Surrogate-model predictions

Q: What does estimated HSE06 give for a ruthenium dopant on a silicon site adjacent to a vanadium dopant on a silicon site in 4H-carborundum (remark: shallow levels aren't counted)?
A: The transition level above valence band (+3/+2) is 0.08 eV.

Q: What does ML-predicted HSE06 give for the In monovacancy and Se substituting for O on neighbouring sites in bixbyite In2O3 [Ia-3] (remark: shallow levels aren't counted)?
A: The E(+3/+1) − E_VBM is 1.63 eV.

Q: What does surrogate HSE06 give for N on O's site next to P on O's site in β-Ga2O3 (remark: shallow levels aren't counted)?
A: The transition level above valence band (+6/+4) is 0.59 eV.

Task: estimate the surrogate HSE06 result for a vacant Al site paired with a Cu interstitial in alpha-Al2O3 [R-3c] (remark: shallow levels aren't counted).
Answer: transition level above valence band (0/-1) 1.96 eV

Task: estimate the estimated HSE06 result for interstitial Mn next to Cl occupying one F site in fluorite CaF2 (remark: shallow levels aren't counted).
Answer: transition level above valence band (+1/0) 6.4 eV

Q: What does ML-predicted HSE06 give for Na on C's site next to interstitial K in C [Fd-3m] (remark: shallow levels aren't counted)?
A: The ε(+1/0) above the valence band maximum is 0.95 eV.

Task: estimate the estimated HSE06 result for Te at a site normally held by O and a single N atom replacing O on neighbouring sites in hafnon (HfSiO4) (remark: shallow levels aren't counted).
Answer: transition level above valence band (+5/+4) 0.37 eV

Q: What does ML-estimated HSE06 give for the Ga_Hf substitutional defect and Mn on the Zr sublattice on neighbouring sites in HfZrO4 [Pc] (an ordered alloy) (remark: shallow levels aren't counted)?
A: The transition level above valence band (+2/+1) is 0.63 eV.

Q: What does ML-HSE06 give for the first-neighbour pair formed by B on the Si sublattice and Re on the Si sublattice in alpha-quartz SiO2 [P3221] (remark: shallow levels aren't counted)?
A: The -1/-2 ionization level above the VBM is 7.23 eV.

Q: What does ML-predicted HSE06 give for the Sr-on-Zn substitution next to substitutional P on the Te site in ZnTe [F-43m] (remark: shallow levels aren't counted)?
A: The transition level above valence band (0/-1) is 0.02 eV.

Q: What does ML-estimated HSE06 give for S on Te's site next to interstitial F in zinc-blende CdTe (remark: shallow levels aren't counted)?
A: The location of ε(+1/-1) above the valence band edge is 0.28 eV.

Task: estimate the ML-estimated HSE06 result for substitutional Ga on the Ti sublattice paired with a Sn_Ti substitution in anatase (TiO2) (remark: shallow levels aren't counted).
Answer: +1/0 charge-state transition energy above the VBM 0.69 eV